Estimated by a model fitted to DFT

[ML-HSE06] monoclinic HfO2 (P21/c), Sn on Hf's site next to interstitial C: binding energy of the complex ((Sn_Hf-C_i)^{-4} formed from Sn_Hf^{-2} + C_i^{-2}, positive = bound) = -0.22 eV
[ML-predicted HSE06] hexagonal GaN, Hf at the Ga position paired with Y at the Ga position: binding energy of the complex ((Hf_Ga-Y_Ga)^{+1} formed from Hf_Ga^{+1} + Y_Ga^{0}, positive = bound) = 0.07 eV
[ML-predicted HSE06] 4H-SiC, Bi at the C position paired with a vanadium interstitial defect: binding energy of the complex (Fermi energy at mid-gap, positive = bound) = 0.28 eV
[ML-predicted HSE06] rutile SnO2 (P42/mnm), Ge on Sn's site next to Ge on Sn's site: binding energy of the complex (neutral defects, positive = bound) = -0.06 eV
[estimated HSE06] α-Al2O3, Ag at the Al position paired with Y at the Al position: binding energy of the complex (Fermi energy at the conduction band edge, positive = bound) = 0.23 eV
[estimated HSE06] cubic InP (#216), As at the In position paired with Cd at the In position: binding energy of the complex (neutral defects, positive = bound) = 1.28 eV
[ML-estimated HSE06] low quartz (SiO2), Sn at the Si position paired with an O vacancy: binding energy of the complex ((Sn_Si-V_O)^{0} formed from Sn_Si^{0} + V_O^{0}, positive = bound) = 1.89 eV
[ML-estimated HSE06] zinc-blende GaAs (F-43m), Al on Ga's site next to Ga on As's site: binding energy of the complex ((Al_Ga-Ga_As)^{-2} formed from Al_Ga^{0} + Ga_As^{-2}, positive = bound) = -0.06 eV
[surrogate HSE06] baddeleyite (ZrO2), C at the O position paired with Te at the O position: binding energy of the complex (Fermi energy at mid-gap, positive = bound) = 1.51 eV
[ML-predicted HSE06] β-Ga2O3 (#12), In at the Ga position paired with a N interstitial defect: binding energy of the complex (Fermi energy at the conduction band edge, positive = bound) = 0.08 eV
[surrogate HSE06] HfZrO4 (Pc), Zn on Zr's site next to interstitial Na, an ordered alloy: binding energy of the complex ((Zn_Zr-Na_i)^{0} formed from Zn_Zr^{-1} + Na_i^{+1}, positive = bound) = 0.83 eV
[ML-HSE06] diamond cubic Si (#227), Fe interstitial defect paired with a Ni interstitial defect: binding energy of the complex (neutral defects, positive = bound) = 0.18 eV
[ML-estimated HSE06] wurtzite ZnO, Ca at the Zn position paired with Si at the Zn position: binding energy of the complex (neutral defects, positive = bound) = 0.14 eV
[ML-HSE06] w-AlN, As at the N position paired with Hf at the Al position: binding energy of the complex ((As_N-Hf_Al)^{-1} formed from As_N^{0} + Hf_Al^{-1}, positive = bound) = 0.75 eV
[ML-HSE06] bixbyite In2O3 (#206), W at the In position paired with a vanadium interstitial defect: binding energy of the complex ((W_In-vanadium_i)^{+4} formed from W_In^{+3} + vanadium_i^{+1}, positive = bound) = -1.08 eV
[ML-estimated HSE06] h-BN (P63/mmc), La on B's site next to Sn on B's site: binding energy of the complex ((La_B-Sn_B)^{+1} formed from La_B^{0} + Sn_B^{+1}, positive = bound) = 0.5 eV